ZrNi on top of BP (001); ML-r2SCAN; interfacial energy σ: 0.38 J/m^2
Pd₃B on top of AlGaN₂ (0001̄); ML-r2SCAN; interfacial energy σ: 1.75 J/m^2
Ti₃Pd₅ on top of 3C-SiC (110); ML-r2SCAN; interfacial energy σ: 1.57 J/m^2
Ti₃SiC₂ on top of 4H-SiC (0001̄); ML-r2SCAN; interfacial energy σ: 0.32 J/m^2